Formula; Symmetry; System; Functional; Remark; Result
Ca2SnS4 (calcium tin sulfide); Pbam, No. 55; -; ML-r2SCAN+rVV10, quasi-harmonic to first order; -; direction-averaged linear expansion coefficient α_L(300 K) computed with the r2SCAN functional 13.3 ppm/°C
amorphous SiO2/HfO2 interface modified by an oxide layer of 75 at.% Ti and 25 at.% W on a cation basis; -; -; ML-r²SCAN; "a learned potential made the glass; this method failed a lab check; the HfO2 is largely crystalline"; ΔV_th -0.150 V
KBSe4O12F4; Cc, No. 9; -; ML-r²SCAN; -; electron effective mass m* 1.00 m_e
Cs2Cu2HfSe4 (cesium copper hafnium selenide); C222, No. 21; -; ML-r2SCAN+rVV10; -; formation energy per atom -1.16 eV per atom
Zn2TeSe; R3m, No. 160; -; ML-r2SCAN+rVV10; -; bulk modulus K 59 GPa
amorphous 41.8B2O3·32.6ZnO·25.5SiO2; -; -; ML-r2SCAN+rVV10; a learned potential made the glass; E-modulus 45.4 GPa
SnNb2Te4 (tin niobium telluride); P2_1/c, No. 14; neutral vacant Sn site, Sn-rich; ML-r2SCAN+rVV10; -; ΔE_f 1.35 eV
Cu15Tm4Gd2Ba6O30; P-1, No. 2; -; ML-r2SCAN+U; -; G-modulus 52 GPa
BaSr3CaS7 (barium strontium calcium sulfide); Pc, No. 7; -; ML-DD-r2SCANH with spin-orbit coupling; -; predicted band gap 3.39 eV
Cs7SbTe2; P2_1/m, No. 11; -; ML-r2SCAN+rVV10; -; hole eff. mass 3.08 m_e
In0.1875Al0.8125N–aluminum nitride heterointerface on a (0001) Al0.1875Ga0.8125N substrate; -; -; ML-HSE06 + SOC; this method failed a lab check; band offset VBM(In0.1875Al0.8125N) − VBM(AlN) 0.23 eV
NaCl-type plutonium monotelluride; -; -; ML-HSE; -; predicted band gap 0.00 eV
La2Ti4O11; R-3c; at 300 K; ML-r²SCAN; -; lattice contribution to thermal conductivity in the isotopically pure limit 2.14 W m⁻¹ K⁻¹
PVAs3; R-3; -; ML-r2SCAN+rVV10; -; bulk modulus K 54 GPa
Y2PtSe4 (yttrium platinum selenide); P4/mmm, No. 123; -; ML-HSE; -; predicted band gap 0.12 eV
FrTcO3 (francium technetium oxide); Pccn, No. 56; -; ML-r²SCAN; -; bulk modulus K 31.7 GPa
amorphous Co61Ti33Hf6 oxide; -; -; ML-r²SCAN; a learned potential made the glass; low-frequency dielectric constant 19.2
intermetallic Nb2Ru4ZnSn; P4/mmm, No. 123; (111) face; ML-r²SCAN; -; vacuum work function 4.08 eV
TlSr2FeO5 (thallium strontium iron oxide); C2/c, No. 15; (51-1) face; ML-r2SCAN+U; -; ionisation energy 4.87 eV
Ga25CdP25S; R3, No. 146; -; ML-r2SCAN+rVV10; -; electron effective mass m* 0.36 m_e
amorphous Si56La35Fe9 oxide; -; -; ML-HSE; a learned potential made the glass; predicted band gap E_g including band-tail states 5.30 eV
Rb2BiI5O15; Aem2, No. 39; -; ML-r²SCAN; without LO-TO splitting; highest Γ-point phonon frequency 827 1/cm
Sc2ZrS5 (scandium zirconium sulfide); Pnma, No. 62; -; ML-r2SCAN+rVV10; -; G-modulus 49 GPa
LiCs2AsS4; Fddd, No. 70; -; ML-r2SCAN+rVV10; -; predicted band gap 2.42 eV